| Compound | Symmetry | Functional | Remark | Result |
|---|---|---|---|---|
| C12 Ir5 Sc8 | #147 | ML-r2SCAN meta-GGA | - | bulk modulus B_0 200 GPa |
| β-Al0.5Ga1.5O3/β-Al0.25In0.25Ga1.5O3 on β-Al1.25Fe0.75O3(−201) | - | an ML model of a dielectric-dependent hybrid + SOC | this method failed a lab check | conduction-band offset (β-Al0.25In0.25Ga1.5O3 minus β-Al0.5Ga1.5O3) -0.31 eV |
| Be3 C3 Y2 | #194 | ML-HSE06 hybrid DFT | - | predicted band gap 0.06 eV |
| Br1 Ge1 H1 O1 | #2 | ML-r2SCAN meta-GGA | - | effective mass (holes) 1.56 m_0 |
| Ca2 Cr1 O3 | #164 | ML-HSE06 hybrid DFT | - | high-frequency relative permittivity 4.11 |
| monolayer GeS on Pd(100) | - | ML-r2SCAN+rVV10 with HSE06 band edges | this method failed a lab check | φ_Bn 0.99 eV |
| Au1 I2 Rb1 | #12 | ML-r2SCAN+rVV10 | - | conduction-band effective mass 0.56 m_0 |
| Ba1 Mn1 Mo1 Na1 O4 | #115 | ML-r2SCAN meta-GGA | - | effective mass (holes) 2.69 m_0 |